Estimates, from a fitted model

compound | ML-estimated atomic volume [Å³]
NiUSe (I4/mmm) is 18.71
RhGaTh (P-62c) is 20.4
C4Cl2H8N3Np is 12.33
Hg2USb6Cl15F3 is 27.0
Gd2U3 is 26.2
AuTh is 25.1
Th2BAsO8 is 13.17
Pu2.95Eu0.05Pd4 is 20.6